These calculated values have been blurred a little, so none is exact.

For Sb in place of As at the interface of Al0.5Ga0.5As on GaAs(001) (1.56×10¹⁴ per cm²), the interfacial segregation energy relative to bulk GaAs expected from approximate hybrid DFT (HSE06) is -0.06 eV.
The approximate DFT (r2SCAN) prediction for the ΔE_seg (bulk Ge → interface) of the GaAs/Ge(001) heterojunction with Zn replacing an interfacial Ge atom (impurity sheet density 0.78×10¹⁴ cm⁻²) is about -0.8 eV.
Turning to a substitutional Si impurity (Al or Ga site) at the AlN/GaN(0001) interface (impurity sheet density 2.85×10¹⁴ cm⁻²), the approximate hybrid DFT (HSE06) interfacial segregation energy relative to bulk AlN amounts to about -0.4 eV.
Question: For Se substituting for Sb at the InAs/GaSb(001) heterointerface (impurity sheet density 1.33×10¹⁴ cm⁻²), what is the interfacial segregation energy relative to bulk GaSb in approximate DFT (r2SCAN)? Answer: -0.3 eV.
Entry for Li as an interstitial at the interface of Si0.5Ge0.5 on Si(001) (1.69×10¹⁴ per cm²) (remark: the alloy is an ordered stand-in): approximate DFT (r2SCAN) ΔE_seg (bulk Si → interface) = -0.13 eV.
Entry for the F interstitial at the interface between Si0.5Ge0.5 and the Ge(001) substrate (impurity sheet density 1.55×10¹⁴ cm⁻²) (remark: the alloy is an ordered stand-in): approximate DFT (r2SCAN) ΔE_seg (bulk Ge → interface) = about -0.28 eV.
With approximate DFT (r2SCAN), the interfacial segregation energy relative to bulk In0.5Ga0.5P for a substitutional Sc impurity (Ga or In site) at the In0.5Ga0.5P/GaAs(001) interface (impurity sheet density 0.78×10¹⁴ cm⁻²) is about 0.12 eV.
The ΔE_seg (bulk Si → interface) that approximate DFT (r2SCAN) assigns to Bi_Ge or Bi_Si at the Ge/Si(001) interface (impurity sheet density 0.84×10¹⁴ cm⁻²) is 0.08 eV.
Next is Te_Ge or Te_Si at the Ge/Si(001) interface (impurity sheet density 1.69×10¹⁴ cm⁻²), where approximate hybrid DFT (HSE06) puts the ΔE_seg (bulk Ge → interface) at about -0.02 eV.
